# Values estimated by a neural network for possibly hypothetical materials (not calculations)

Formula; Space group; System; Theory; Median lifetime (heat carriers) [ps]
ordered Mg0.25Cd0.25Zn0.5Te; I-4; temp. 300 K; ML-r²SCAN; 98
FeSi2Ag12Ge2S15; R-3; at 300 K; ML-r²SCAN; 8.1
ordered RbCdBr0.75Cl2.25; Pnma; temp. 300 K; ML-r2SCAN+rVV10; 5.1
Sr2(OH)2ICl; P3m1; temp. 300 K; ML-r²SCAN; 6.1
LaSAt; R-3m; at 300 K; ML-r2SCAN+rVV10; 15.9
C11H8HgI3N3O; C2/m; temp. 300 K; ML-r²SCAN; 4.6
C8H11NO7; P-1; temp. 300 K; ML-r²SCAN; 3.13
Cu3VTeSe3; R3m; temp. 300 K; ML-r²SCAN; 54
C11H18O3S2; C2; at 300 K; ML-r2SCAN+rVV10; 4.2
CaAl4Co2Ni4O17; R-3; temp. 300 K; ML-r2SCAN+U; 10.2
Bi2OSe2; Cmc21; temp. 300 K; ML-r²SCAN; 8.1
FeScBiO6; P-31c; temp. 300 K; ML-r2SCAN+U; 12.0
BaCdO2; Pnma; temp. 300 K; ML-r²SCAN; 10.1
HgRh2Se4; Fd-3m; temp. 300 K; ML-r2SCAN+rVV10; 24.1
Ca2PbWO6; R3; temp. 300 K; ML-r2SCAN+U; 9.4
CaRh2Se4; Fd-3m; at 300 K; ML-r²SCAN; 16.8